Surrogate-model predictions for known or invented materials (not simulated directly):

crystal & space group & method & refractive index at 589 nm \\
\hline
HfNiSbO₆ & P4₂nm, no. 102 & ML-r2SCAN+U shifted to the HSE06 gap & 2.81 \\
InPbTaO6 & C2 & ML-r2SCAN shifted to the HSE06 gap & 2.28 \\
SrGaAsO5 & Pmn21 & ML-r2SCAN shifted to the HSE06 gap & 1.79 \\
Au₁₂H₉ClF₂ & P1̄, no. 2 & ML-r2SCAN+rVV10 shifted to the HSE06 gap & 3.42 \\
Ba₃As₄ & P4₂/mnm, no. 136 & ML-r2SCAN shifted to the HSE06 gap & 3.37 \\
Dy₄F₁₂CuP₂O₆ & C2/c, no. 15 & ML-r2SCAN+rVV10 shifted to the HSE06 gap & 1.56 \\
lithium cobalt vanadate & C2/c, no. 15 & ML-r2SCAN+U shifted to the HSE06 gap & 2.26 \\
Si₃CCl₈ & P1̄, no. 2 & ML-r2SCAN+rVV10 shifted to the HSE06 gap & 1.76 \\
La₄O₄FCl₃ & P4mm, no. 99 & ML-r2SCAN shifted to the HSE06 gap & 1.96 \\
AlBiO₃ & C2/c, no. 15 & ML-r2SCAN shifted to the HSE06 gap & 2.33 \\
ScKSiS₄ & P2₁/m, no. 11 & ML-r2SCAN+rVV10 shifted to the HSE06 gap & 2.34 \\
Zn₄Ca₅Sr₁₅Se₂₄ & C2/m, no. 12 & ML-r2SCAN+rVV10 shifted to the HSE06 gap & 2.36 \\
C11H10N2O6 & P-1 & ML-r2SCAN+rVV10 shifted to the HSE06 gap & 1.83 \\
W₄Co₅K₂O₁₆Cl₄ & P1̄, no. 2 & ML-r2SCAN+U shifted to the HSE06 gap & 1.95 \\
Mn₆GeH₃N₄O₈ & P1̄, no. 2 & ML-r2SCAN+U shifted to the HSE06 gap & 2.29 \\
BiLaK₂Se₄ & P2/m, no. 10 & ML-r2SCAN+rVV10 shifted to the HSE06 gap & 2.88 \\